Estimated by a model fitted to DFT

Task: estimate the ML-estimated HSE06 result for As on Si's site next to Be on Si's site in α-quartz SiO2.
Answer: energy released by the reaction As_Si(-1) + Be_Si(-2) → As_Si–Be_Si(-3) -1.36 eV

Task: estimate the ML-HSE06 result for the Ge_La-Se_O pair in hexagonal La2O3 in P-3m1.
Answer: equilibrium binding energy at the conduction band's bottom 1.1 eV

Task: estimate the ML-predicted HSE06 result for W substituting for Hf in the first coordination shell of Sr occupying one Hf site in ferroelectric orthorhombic HfO2.
Answer: neutral binding energy 5.13 eV

Task: estimate the ML-estimated HSE06 result for the nearest-neighbour pair of the Pd-on-Si substitution and the Co_i defect in silicon.
Answer: binding energy (attraction positive) for Pd_Si(-1) + Co_i(0) → Pd_Si–Co_i(-1) 1.17 eV

Q: What does estimated HSE06 give for Lu on Hf's site next to interstitial N in HfZrO4 in Pc (an ordered alloy)?
A: The neutral-state association energy is 2.33 eV.

Task: estimate the estimated HSE06 result for an extra O atom between lattice sites with the Ni_i defect as its nearest neighbour in alpha-Al2O3 in R-3c.
Answer: defect-pair binding energy for Ni_i(0) + O_i(0) → Ni_i–O_i(0) 1.77 eV

Task: estimate the surrogate HSE06 result for substitutional S on the O sublattice beside Nb at a Ge site in quartz-type GeO2.
Answer: binding energy of the complex formed via Nb_Ge(+1) + S_O(0) → Nb_Ge–S_O(+1) 0.01 eV

Task: estimate the ML-predicted HSE06 result for the As_O-Nb_Ti pair in rutile TiO2.
Answer: energy released by the reaction As_O(+5) + Nb_Ti(+1) → As_O–Nb_Ti(+6) -0.03 eV

Q: What does ML-HSE06 give for a complex of one Ta atom in place of a host Si atom and a single Hf atom replacing Si at nearest-neighbour separation in sinoite (Si2N2O)?
A: The binding energy (attraction positive) for Hf_Si(0) + Ta_Si(-1) → Hf_Si–Ta_Si(-1) is 0.78 eV.

Q: What does ML-estimated HSE06 give for Fe on Ti's site next to Sc on Ti's site in tetragonal SrTiO3?
A: The neutral-state association energy is 0.58 eV.

Task: estimate the ML-HSE06 result for one Ag atom in place of a host Si atom directly beside a single Ga atom replacing Si in 4H-SiC.
Answer: pair binding energy at total charge -3 -0.72 eV

Task: estimate the ML-predicted HSE06 result for Zn on In's site next to interstitial Cu in bixbyite In2O3.
Answer: binding energy for all-neutral constituents 2.77 eV